Task: estimate the ML-r2SCAN meta-GGA result for a TiNi3 contact on BP(110).
Answer: specific interface energy γi 1.6 J m-2